Estimates for ideal, clean interfaces

Compound & Method & Remark & W$_{sep}$ [J/m2] \\
\hline
cubic Na(100) on a tetragonal SmSF(001) substrate & estimated r2SCAN+rVV10 & this method failed a lab check: work of separation & 0.77 \\
orthorhombic TaB(010) on a hexagonal MoS$_{2}$(0001) substrate & estimated r2SCAN+rVV10 & this method failed a lab check: work of separation & 1.92 \\